Machine-learning estimates, not calculations

Within estimated r²SCAN+rVV10, AgLaOS(102) with a BaSnO3(100) overlayer is found to have a work of separation of 1.6 J/m².

Within estimated r²SCAN+rVV10, ErAs(100) with a NbB(001) overlayer is found to have a work of separation of 2.16 J/m².

Pd(111) deposited on LaScO3(010) was studied in estimated r²SCAN+rVV10 (remark: this method failed a lab check: a work of adhesion's change between two substrates), where its work of separation equals 1.44 J/m².

Within estimated r²SCAN+rVV10, Sc(0001) deposited on baddeleyite-type ZrO2(001) (remark: this method failed a lab check: a work of adhesion's change between two substrates) is found to have a work of separation of 2.68 J/m².

Within estimated r²SCAN+rVV10, Fm-3m Co(100) on P4/mbm Ta3B2(110) is found to have a work of separation of 4.66 J/m².

CaO2H2(0001) with a ThN(111) overlayer was studied in estimated r²SCAN+rVV10 (remark: this method failed a lab check: work of separation), where its work of separation equals 0.73 J/m².

Cu3Au(111) deposited on MoO2(−101) was studied in estimated r²SCAN+rVV10 (remark: this method has passed no lab check, and failed one on pairs that react), where its work of separation equals 1.24 J/m².

Within estimated r²SCAN+rVV10, Tl(0001) on LiAlO2(100) (γ-LiAlO2 structure) (remark: this method failed a lab check: a work of adhesion's change between two substrates) is found to have a work of separation of 0.37 J/m².